# Output of a DFT surrogate for real and hypothetical materials (not calculations)

crystal  symmetry  system  functional  remark  (+/0) CTL above the VBM [eV]
HgCd₂SeS₂  No. 36  Cl-on-S substitution (ClS)  ML-hybrid DFT (HSE06)  further charges may be stable  1.38
PdSe  P42/mbc  Sr on Pd's site  ML-r2SCAN with HSE06 band edges  further charges may be stable  0.38
Lu₂SiO₅  No. 15  Mg-on-Lu substitution (MgLu)  ML-r2SCAN with HSE06 band edges  further charges may be stable  0.65
potassium calcium fluoride (KCaF₃)  No. 62  O-on-F substitution (OF)  ML-r2SCAN with HSE06 band edges  further charges may be stable  1.85
strontium silicide (Sr₂Si)  No. 62  Y-on-Sr substitution (YSr)  ML-hybrid DFT (HSE06)  further charges may be stable  0.81
SrGeTeO₆  No. 149  Ge vacancy (VGe)  ML-hybrid DFT (HSE06)  further charges may be stable  1.79
Ba5SeTe4  C2/m  Cl on Se's site  ML-r2SCAN with HSE06 band edges  further charges may be stable  2.36
potassium tin oxide (K₂Sn₂O₃)  No. 12  Sb-on-Sn substitution (SbSn)  ML-r2SCAN with HSE06 band edges  further charges may be stable  1.42